Cd2Fr3Cl7 (I4/mmm, No. 139); ML-HSE06; predicted band gap: 3.86 eV